Machine-learning estimates

* Sr₂PdIrN₂ in Pmmm, #47: ML-r2SCAN meta-GGA formation energy from the elements -0.7 eV per atom
* Si₂Y₃O₈S₂ in Pnnm, #58: ML-r2SCAN meta-GGA electron effective mass m* 4 m_e